Estimated by a model fitted to DFT

hexagonal ruthenium (0001)/tetragonal copper gallium sulfide (110) stack / ML-predicted r²SCAN+rVV10 (remark: this method failed a lab check: work of separation) / work of separation: 2.3 J/m2
monoclinic Pd7Se2 (001)/tetragonal AlGaAs2 (100) [zincblende (110)] stack / ML-predicted r²SCAN+rVV10 (remark: this method failed a lab check: work of separation) / work of separation: 2 J/m2
hexagonal erbium (0001)/cubic HoTl (100) stack / ML-predicted r²SCAN+rVV10 / work of separation: 2.6 J/m2
CuPd (110) in contact with yttrium fluoride (010) / ML-predicted r²SCAN+rVV10 (remark: this method failed a lab check: a work of adhesion's change between two substrates) / work of separation: 0.5 J/m2